# Neural-network predictions

Within ML-HSE06 hybrid DFT, RuIrSe$_4$ (P2$_1$/c, #14) is found to have a predicted band gap of 0.00 eV.
Interstitial Sc in AgInS2 (Pna21) was studied in an ML model of the study of a defect (r²SCAN, against HSE06's band edges) (remark: further charges may be stable), where its defect's formation energy in mid-gap, under the growth that favours it equals 2.26 eV.
a film of W$_3$Mn on a-SiO$_2$ was studied in ML-r2SCAN meta-GGA (remark: a learned potential made the glass), where its unrelaxed work of separation equals 1.85 J/m².
Li4UF8 (Pnma) (T = 300 K) was studied in ML-r²SCAN+U, where its isotopically pure lattice thermal conductivity equals 1.88 W/(m K).
Rb2SrZn2Se4 (C2/m) was studied in ML-r²SCAN+rVV10, where its hole mass equals 0.98 m_e.
Within an ML model of a dielectric-dependent hybrid+SOC, a β-(Al$_x$Ga$_{1-x}$)$_2$O$_3$ (x = 0.625)/β-Al$_{1.5}$In$_{0.25}$Ga$_{0.25}$O$_3$ heterostructure, pseudomorphic on β-Al$_{0.5}$Ga$_{1.5}$O$_3$(010) (remark: this method failed a lab check) is found to have an electron barrier from the first layer into the second of -0.38 eV.
Within ML-r2SCAN meta-GGA, Hf$_2$TaGe$_2$ (I$\bar{4}$2d, #122) is found to have a phonon-limited resistivity at 300 K of 30.4 μΩ cm.
Within ML-r²SCAN+rVV10, ordered Ba$_{1.5}$Ca$_{0.5}$N (C2/m, #12) is found to have a plasma frequency of 1.63 eV.